Neural-network predictions (not simulated directly)

When In2WO6 (#150) is calculated with ML-r2SCAN, the highest polar longitudinal frequency is 816 cm-1.